ML-HSE predicts that a (112) slab of CuHf₂O₅ in Pnma (from the bulk band edges) has an E_vac − E_VBM of 7.42 eV.

ML-HSE gives a (010) slab of AcCrSbO₆ in Cc (from the bulk band edges) an E_vac − E_VBM of 6.98 eV.